Within ML-r2SCAN+rVV10, amorphous Al46Si36Co18 oxide (remark: a learned potential made the glass) is found to have an E_form of -2.90 eV/atom.